These calculated values have been blurred a little, so none is exact.

The binding energy (positive if they attract) (Fermi level at the conduction band's bottom) for a vacancy of Te next to interstitial H in ZnTe (F-43m) (remark: the host may rearrange around v_Te–H_i(-1); v_Te–H_i can rearrange into a lower defect; v_Te can rearrange into a lower defect), according to approximate hybrid DFT (HSE06), is 1.51 eV.
The approximate hybrid DFT (HSE06) number for the binding energy (positive if they attract) (Nb_Hf(0) + Sn_Hf(0) → Nb_Hf–Sn_Hf(0)) of the Nb-Sn pair (NbHf–SnHf) in monoclinic HfO2 is 0.76 eV.
The entry for the Ga-Si pair (GaZr–SiZr) in baddeleyite (ZrO2) records the approximate PBE0 binding energy (positive if they attract) (Ga_Zr(-1) + Si_Zr(0) → Ga_Zr–Si_Zr(-1)) as 0.62 eV.
The approximate hybrid DFT (HSE06) result for the binding energy (positive if they attract) (Ca_Al(+1) + Mg_Al(+1) → Ca_Al–Mg_Al(+2)) of the Ca-Mg pair (CaAl–MgAl) in alpha-Al2O3 (No. 167) (remark: the host may rearrange around Ca_Al–Mg_Al(+2)) is about 0.9 eV.
Our approximate PBE0 estimate of the binding energy (positive if they attract) (C_O(+6) + Mg_Hf(-2) → C_O–Mg_Hf(+4)) for the C-Mg pair (CO–MgHf) in monoclinic HfO2 (No. 14) (remark: the host may rearrange around C_O–Mg_Hf(+4); C_O–Mg_Hf(+4) may not be converged; the host may rearrange around C_O(+6); C_O(+6) may not be converged) is 4.31 eV.
At the approximate DFT (r2SCAN) level, the binding energy (positive if they attract) (Zn_Ga(+1) + v_Ga(0) → Zn_Ga–v_Ga(+1)) for the Zn-vacancy pair (ZnGa–VGa) in InGaZnO4 (No. 10, long-range-ordered alloy) (remark: Zn_Ga–v_Ga(+1) can rearrange into a lower defect; the host may rearrange around Zn_Ga–v_Ga(+1); the host may rearrange around v_Ga(0); v_Ga can rearrange into a lower defect) is about 0.86 eV.
Result for the Si-Si pair (SiGa–SiGa) in hexagonal GaN, approximate hybrid DFT (HSE06) level, binding energy (positive if they attract) (Fermi level at the valence band's top): about -0.7 eV.
The approximate PBE0 functional places the binding energy (positive if they attract) (Y_Hf(-1) + F_i(-1) → Y_Hf–F_i(-2)) for the Y-F pair (Y_Hf–F_i) in monoclinic HfO2 (No. 14) (remark: Y_Hf–F_i can rearrange into a lower defect; F_i can rearrange into a lower defect) at -0.20 eV.
Estimated binding energy (positive if they attract) (Sc_Ga(0) + v_N(0) → Sc_Ga–v_N(0)) for the Sc-vacancy pair (ScGa–VN) in α-GaN (approximate DFT (r2SCAN)): 0.3 eV.
Note that the approximate hybrid DFT (HSE06) binding energy (positive if they attract) (La_Hf(-1) + Ta_Hf(0) → La_Hf–Ta_Hf(-1)) for the La-Ta pair (LaHf–TaHf) in monoclinic HfO2 (No. 14) is 0.15 eV.
Property: binding energy (positive if they attract) (Fermi level at the host's own trapped hole's level); system: C on O's site next to Ge on Zr's site in monoclinic ZrO2 (P21/c) (remark: the host may rearrange around C_O–Ge_Zr(+6); C_O–Ge_Zr(+6) may not be converged; C_O(+6) may not be converged); approximate hybrid DFT (HSE06) value: about 0.60 eV.
Applied to the Li-Li pair (LiGa–LiGa) in wurtzite GaN (remark: Li_Ga–Li_Ga(-4) may not be converged), approximate DFT (r2SCAN) gives the binding energy (positive if they attract) (Li_Ga(-2) + Li_Ga(-2) → Li_Ga–Li_Ga(-4)) as -2.2 eV.
The table lists the approximate DFT (r2SCAN) binding energy (positive if they attract) (Sc_Si(-1) + vanadium_Si(-1) → Sc_Si–vanadium_Si(-2)) for a Sc-for-Si substitution paired with a vanadium-for-Si substitution in 4H-SiC as -0.17 eV.
Approximate hybrid DFT (HSE06) | S on O's site next to a vacancy of Si in α-quartz SiO2 (P3221) (remark: S_O(+2) may not be converged; the host may rearrange around S_O(+2)) | binding energy (positive if they attract) (S_O(+2) + v_Si(0) → S_O–v_Si(+2)) | about 12.4 eV
If you need the binding energy (positive if they attract) (Fermi level at mid-gap) for S on O's site next to a vacancy of Si in alpha-quartz SiO2 (P3221), approximate hybrid DFT (HSE06) gives 6.70 eV.
